Estimates, from a fitted model

For each compound: ML-estimated refraction index; ML-estimated total thermal conductivity [W m⁻¹ K⁻¹]; ML-estimated formation enthalpy [eV per atom]; ML-estimated bulk modulus B [GPa]; ML-estimated shear modulus [gigapascals]
Mg2Cu(AsO4)2, 1.8 4.06 -1.96 79 47.0
Sr(NH3)2Cl2, 1.6 1.50 -0.98 25.7 13.4
K2SrSiO4, 1.6 1.55 -2.82 59 28.0
FeH3C6N6, 1.6 3.22 0.18 20.6 11.2
Hf3S3N2, 2.9 7.1 -1.88 109 60
BaFeTiO4, 2.1 1.81 -2.85 100 46.5
TaH6SeN3, 2.0 2.29 -0.42 19.7 11.5
tetragonal Fe2PbSi2O8 [#100], 2.0 2.91 -2.28 86 41.4